# Neural-network predictions for materials that may not exist (not calculations)

CaBi6S9 (P-31m) by ML-HSEsol → estimated E<sub>gap</sub> 0.1 eV
ordered ZnTe<sub>0.75</sub>S<sub>0.25</sub> (R3m, #160) by ML-HSE06+D3 → estimated E<sub>gap</sub> 1.3 eV
RaCa<sub>11</sub>P<sub>24</sub>O<sub>72</sub> (Pm, #6) by ML-hybrid DFT (HSE06) → estimated E<sub>gap</sub> 7.2 eV
CaMnF6 (P63/m) by ML-hybrid DFT (HSE06) → estimated E<sub>gap</sub> 5.4 eV